All results below come from a machine-learned surrogate that estimates what the named method would give; none is a calculation or measurement. Some random noise has been added.

With the ML-predicted HSE functional, the neutral-state binding energy for As on the Se sublattice with the Li_Mo substitutional defect as its nearest neighbour in single-layer MoSe<sub>2</sub> works out to 0.80 eV.
According to ML-predicted r²SCAN, the relaxed separation work (lower of the values for leaving the impurity on the film or on the substrate) for the Sn (100)/MoSi-terminated Mo<sub>3</sub>Si (001) interface after the addition of 9.5 atoms/nm² of H (remark: not checked against measurements) equals 0.43 J/m^2.
The segregation energy (energy change on moving the dopant from inside the semiconductor to its most stable interface site) that ML-predicted r²SCAN assigns to Be on the Si sublattice placed at the Pt<sub>2</sub>Sn<sub>3</sub>-on-Si (100) interface (remark: an idealized interface) is -1.9 eV.
Modelling the interface between Mg (0001) and YOF (0001) containing F at 0.44 monolayer coverage (remark: not checked against measurements) with ML-predicted r²SCAN, one finds that the relaxed interfacial work of separation is 0.62 J/m^2.
Estimated Eb (positive if bound) for neutral defects for Sb on Ge's site next to interstitial Zr in zinc-blende SiGe (F-43m, an ordered alloy) (ML-predicted HSE): about 0.47 eV.
What does ML-predicted r²SCAN give for the segregation energy (best interface site versus semiconductor bulk, negative values favour pile-up) of a single B interstitial at the interface that Si (110) forms with Os (hcp) (remark: an idealized interface)? about -4.1 eV.
In the case of Se on As's site next to Ti on B's site in cubic BAs (F-43m), the Eb (> 0 is attractive) for neutral defects from ML-predicted HSE is 0.8 eV.
ML-predicted HSE predicts the association energy (positive means attraction) for neutral defects for Ca_C–V_C in diamond (C) to be about 8.2 eV.
The ML-predicted HSE value of the pair binding energy (neutral pair from neutral constituents, energy released on pairing) for C on O's site next to interstitial Ag in Si2N2O (Cmc21) is 3.9 eV.
ML-predicted HSE association energy for neutral defects (positive = bound) for interstitial Cl next to interstitial Ta in diamond cubic Si (Fd-3m): 0.69 eV.
In ML-predicted r²SCAN, the interface segregation energy (lowest-energy interface site minus semiconductor bulk site) associated with one Mo atom in an interstitial position at the plane of contact between LaSi and SiGe (100) (remark: an idealized interface) is -0.7 eV.
